Predictions of a model fitted to DFT for materials that may not exist (not calculations)

[ML-r²SCAN+rVV10 with HSE06 band edges] F-43m ZnSe(110) on Cmc21 BaZnF4(110), fit 2: VBO (film − the substrate) = 3.41 eV
[ML-r2SCAN] Al13Fe2 (space group P-1), (1 0 0) slab: vacuum work function = 4.19 eV